Formula & Space group & Theory & VB spin-splitting coefficient α [eV Å] \\
\hline
NiAuF5 & P-1 & ML-r2SCAN + spin-orbit coupling & 0.0000 \\
ZrSeTeBr2 & P-1 & ML-r2SCAN + spin-orbit coupling & 0.0000 \\
AgPO3 & P-1 & ML-r2SCAN + spin-orbit coupling & 0.0000 \\
RbTaSe3 & Pnma & ML-r2SCAN + spin-orbit coupling & 0.0000 \\
RbKLiCl3 & C2 & ML-r2SCAN + spin-orbit coupling & 0.0787 \\
Rb16In4Se7S7 & P21/c & ML-r2SCAN + spin-orbit coupling & 0.0000 \\
Cs2Li2TiSe4 & P42/mcm & ML-r2SCAN + spin-orbit coupling & 0.0000 \\
KAgGeS2 & C2/m & ML-r2SCAN + spin-orbit coupling & 0.0000 \\